Estimates for ideal, clean interfaces

{"compound": "Cmcm TiSi2(021)/R-3m NaHF2(01-12)", "method": "estimated r²SCAN+rVV10", "remark": "this method failed a lab check: work of separation", "separation work [J m⁻²]": 0.44}
{"compound": "Pm-3n V3Sb(110)/I41/a CaWO4(112)", "method": "estimated r²SCAN+rVV10", "remark": "this method failed a lab check: work of separation", "separation work [J m⁻²]": 2.25}
{"compound": "Pnma SrNbO3(010)/Fd-3m LaRu2(100)", "method": "estimated r²SCAN+rVV10", "separation work [J m⁻²]": 3.22}
{"compound": "I4/mcm W5Si3(100)/Cmcm NiB(111)", "method": "estimated r²SCAN+rVV10", "separation work [J m⁻²]": 2.79}
{"compound": "Pm-3m YMg(100)/P-3m1 Nd2O3(01-11)", "method": "estimated r²SCAN+rVV10", "remark": "this method failed a lab check: work of separation", "separation work [J m⁻²]": 1.51}
{"compound": "Pnnm CuSe2(101)/F-43m BeTe(100)", "method": "estimated r²SCAN+rVV10", "remark": "this method failed a lab check: work of separation", "separation work [J m⁻²]": 0.65}
{"compound": "Pm-3m LaPb3(100)/P63/mmc Sr(10-10)", "method": "estimated r²SCAN+rVV10", "separation work [J m⁻²]": 1.43}
{"compound": "P6/mmm FeSn(10-10) on Im-3m W(110)", "method": "estimated r²SCAN+rVV10", "separation work [J m⁻²]": 3.2}
{"compound": "P63mc CdBr2(0001)/Pnma Sr3SiO(100)", "method": "estimated r²SCAN+rVV10", "separation work [J m⁻²]": 0.67}
{"compound": "I4/mcm Ta2Si(112) on P63mc ZnO(11-20)", "method": "estimated r²SCAN+rVV10", "remark": "this method failed a lab check: work of separation", "separation work [J m⁻²]": 2.99}
{"compound": "P-31m Ta2N(0001) on Fddd RuAl2(001)", "method": "estimated r²SCAN+rVV10", "remark": "this method failed a lab check: work of separation", "separation work [J m⁻²]": 4.41}
{"compound": "Cmcm CaAg(001) on R3c BiAlO3(11-20)", "method": "estimated r²SCAN+rVV10", "remark": "this method failed a lab check: work of separation", "separation work [J m⁻²]": 2.54}
{"compound": "Cmcm LaRh(010)/R-3m LaCuO2(01-12)", "method": "estimated r²SCAN+rVV10", "remark": "this method failed a lab check: work of separation", "separation work [J m⁻²]": 1.15}
{"compound": "Pm-3m SrMnO3(100)/R-3m KLaO2(10-14)", "method": "estimated r²SCAN+rVV10", "separation work [J m⁻²]": 2.48}
{"compound": "P-3m1 TiSe2(0001)/Fm-3m SrO(100)", "method": "estimated r²SCAN+rVV10", "remark": "this method failed a lab check: work of separation", "separation work [J m⁻²]": 0.49}
{"compound": "P63/mmc MoS2(0001) on C2/m In2Si2O7(110)", "method": "estimated r²SCAN+rVV10", "separation work [J m⁻²]": 0.37}